Q: What does ML-r2SCAN meta-GGA give for Al10 Na1 Rb5 Ru8 (P4mm, tetragonal)?
A: The modulus of elasticity in shear is 16.3 GPa.

Q: What does ML-r2SCAN meta-GGA give for Al2 Cu1 Li2 (R-3m, rhombohedral)?
A: The modulus of elasticity in shear is 55 GPa.

Task: estimate the ML-r2SCAN meta-GGA result for Li4 O6 Ru1 Tc1 (C2, monoclinic).
Answer: modulus of elasticity in shear 67 GPa

Q: What does ML-DFT (PBEsol) give for O4 Rb1 Te2 Zr5 (P-3m1, trigonal)?
A: The modulus of elasticity in shear is 45.0 GPa.

Q: What does ML-r2SCAN meta-GGA give for Gd2 O2 Sb1 (Cmce, orthorhombic)?
A: The modulus of elasticity in shear is 34.5 GPa.

Task: estimate the ML-r2SCAN+U+rVV10 result for Co1 Fe1 O5 Sr3 (Cm, monoclinic).
Answer: modulus of elasticity in shear 51 GPa

Task: estimate the ML-r2SCAN+rVV10 result for Ge4 H12 N2 O13 Sr2 (P2_1/m, monoclinic).
Answer: modulus of elasticity in shear 24.6 GPa

Task: estimate the ML-r2SCAN+rVV10 result for Bi1 Se6 Y3 (P2_1/m, monoclinic).
Answer: modulus of elasticity in shear 26.7 GPa

Q: What does ML-r2SCAN meta-GGA give for Bi4GeSi2As6Se3 (C2)?
A: The modulus of elasticity in shear is 17.7 GPa.

Q: What does ML-r2SCAN meta-GGA give for Bi2 N6 Sn1 (C2/c, monoclinic)?
A: The modulus of elasticity in shear is 31.0 GPa.

Task: estimate the ML-r2SCAN meta-GGA result for Al14 Cu3 Fe5 (R3, rhombohedral).
Answer: modulus of elasticity in shear 72 GPa

Task: estimate the ML-r2SCAN+rVV10 result for BiTa2S7 (C2/m).
Answer: modulus of elasticity in shear 22.5 GPa

Q: What does ML-r2SCAN meta-GGA give for Ti2Rh3Ga (P-3m1)?
A: The modulus of elasticity in shear is 45.4 GPa.

Task: estimate the ML-r2SCAN meta-GGA result for Cu8 O16 Sn1 Ti3 (P2_12_12_1, orthorhombic).
Answer: modulus of elasticity in shear 62 GPa

Q: What does ML-r2SCAN meta-GGA give for Ag3 Mg3 Pd2 (P-62m, hexagonal)?
A: The modulus of elasticity in shear is 30.9 GPa.

Task: estimate the ML-r2SCAN meta-GGA result for Ge1 Na2 O6 Rh2 (C2/m, monoclinic).
Answer: modulus of elasticity in shear 58 GPa

Q: What does ML-r2SCAN meta-GGA give for Hf1 Ir1 Mg1 Rh1 (F-43m, cubic)?
A: The modulus of elasticity in shear is 90 GPa.

Task: estimate the ML-r2SCAN meta-GGA result for K4V3RhC8O20 (P21).
Answer: modulus of elasticity in shear 18.0 GPa

Task: estimate the ML-DFT (PBEsol) result for Ag1 In2 La2 Mo1 (P4/mmm, tetragonal).
Answer: modulus of elasticity in shear 29.8 GPa

Q: What does ML-r2SCAN meta-GGA give for Ge2 Sn3 (Immm, orthorhombic)?
A: The modulus of elasticity in shear is 30.8 GPa.

Q: What does ML-r2SCAN meta-GGA give for Nb3MoN6 (P21/m)?
A: The modulus of elasticity in shear is 164 GPa.

Task: estimate the ML-r2SCAN meta-GGA result for Ac1 Al1 Mo1 O6 (P312, trigonal).
Answer: modulus of elasticity in shear 55 GPa

Q: What does ML-r2SCAN meta-GGA give for Ca3 Mg1 Pd3 (Cmcm, orthorhombic)?
A: The modulus of elasticity in shear is 24.1 GPa.

Task: estimate the ML-r2SCAN+rVV10 result for Ge1 V5 (P4_2/mmc, tetragonal).
Answer: modulus of elasticity in shear 80 GPa

Q: What does ML-r2SCAN meta-GGA give for Ca2 O3 Pt1 Si4 (P-4m2, tetragonal)?
A: The modulus of elasticity in shear is 50 GPa.

Task: estimate the ML-r2SCAN meta-GGA result for Cu3 Nd4 Sb8 (P-42m, tetragonal).
Answer: modulus of elasticity in shear 34.9 GPa

Task: estimate the ML-r2SCAN meta-GGA result for Ga2Fe4MoAs3 (Pm).
Answer: modulus of elasticity in shear 51 GPa

Q: What does ML-r2SCAN+rVV10 give for Al2 In6 S7 Se1 (Pm, monoclinic)?
A: The modulus of elasticity in shear is 19.3 GPa.

Task: estimate the ML-r2SCAN meta-GGA result for Ba1 Mg2 Si2 (I4/mmm, tetragonal).
Answer: modulus of elasticity in shear 43.5 GPa

Q: What does ML-r2SCAN meta-GGA give for Er3 La2 Pd9 Sb1 (Pnma, orthorhombic)?
A: The modulus of elasticity in shear is 30.8 GPa.

Task: estimate the ML-r2SCAN+rVV10 result for Ba2OTe (P4/nmm).
Answer: modulus of elasticity in shear 17.0 GPa

Q: What does ML-r2SCAN meta-GGA give for Al1 Be1 Ga1 O4 (Pnma, orthorhombic)?
A: The modulus of elasticity in shear is 136 GPa.